F-43m InSb(110) on R-3c LaAlO3(01-12) by ML-r2SCAN+rVV10 → interface dipole 1.9 eV